* MnSnO3 in C2/c, (010) surface, from the bulk band edges: ML-HSE06 ionisation energy 5.9 eV
* Sc4CoNi in C2/c, (22-1) surface: ML-r2SCAN vacuum work function 3.3 eV
* WCr47C48(0001) slab in P-62m: ML-r2SCAN vacuum work function 4.8 eV
* a-HfTaOx (Hf:Ta = 97:3): ML-r2SCAN+rVV10 (remark: a learned potential made the glass) formation energy E_f -3.7 eV/atom
* Zr2Rh/Si(001) interface, with Ga segregated at the interface: ML-r2SCAN with HSE06 band edges (remark: this method failed a lab check) electron Schottky barrier 0.4 eV
* CaGe/ZnO(000-1) interface: ML-r2SCAN with HSE06 band edges (remark: this method failed a lab check) electron Schottky barrier 0.0 eV
* HgTa2O6 in Pbam, neutral vacancy on the Hg sublattice (V_Hg), Hg-rich limit: ML-r2SCAN E_form 3.8 eV
* Sc2Si2Ni4O11 in I-43m: ML-r2SCAN+U modulus of elasticity in shear 85 GPa
* fcc Cu, dilute-limit Ti incorporation: ML-r2SCAN enthalpy of solution from the pure element 0.3 eV
* Ca0.5Pb0.5HfO3/LaYO3 heterojunction (substrate: SrSnO3(001)): an ML model of a dielectric-dependent hybrid + spin-orbit coupling (remark: this method failed a lab check) valence band step from LaYO3 to Ca0.5Pb0.5HfO3 1.0 eV
* Na2BeSiSe4 in C2/c, Se vacancy: ML-DD-RSH-CAM (remark: further charges may be stable) (0/1-) defect level above the top of the valence band 3.3 eV
* NiCuGe in P4/nmm: ML-r2SCAN Drude plasma frequency 6.3 eV
* BaHo26Ir27 in Pm-3m: ML-r2SCAN Drude plasma frequency 3.8 eV
* Ca4BiSbS in I4mm, vacancy on the Bi sublattice (V_Bi), under the most favorable growth conditions for the defect: ML-r2SCAN+rVV10 with HSE06 band edges (remark: further charges may be stable) formation energy ΔE_f with the Fermi level at the center of the bandgap 0.9 eV
* ZrSiS–TiS3 monolayer interface: ML-r2SCAN+rVV10 with HSE06 band edges (remark: this method failed a lab check) electron Schottky barrier 0.3 eV
* a-Si-B-Al-O-N (cation ratio Si:B:Al = 60:30:10, N/(N+O) = 0.35): ML-r2SCAN+rVV10 (remark: a learned potential made the glass) density 2.4 g/cm³
* crystalline PtRu–ZrO2 interface, interfacial oxygen 4.5 nm⁻²: ML-r2SCAN (remark: a learned potential made the glass; this method failed a lab check) eWF 5.5 eV
* TaAl3/3C-SiC(001) interface: ML-r2SCAN with HSE06 band edges (remark: this method failed a lab check) electron Schottky barrier 0.4 eV
* Ta7V4Rh in Aem2: ML-r2SCAN estimated band gap 0.0 eV
* W in Im-3m, dilute Fe solute: ML-r2SCAN enthalpy of solution from the pure element 1.0 eV
* As2SeS2 in R-3m: ML-r2SCAN modulus of elasticity in shear 21 GPa
* Ba2SrLu2Cu2PtO10 in C2/m: ML-r2SCAN modulus of elasticity in shear 59 GPa
* RuAl(110)–MoSe2 monolayer interface: ML-r2SCAN+rVV10 unrelaxed work of adhesion 1.4 J m⁻²
* ScSb3Te6 in P-1: ML-r2SCAN high-frequency relative permittivity 18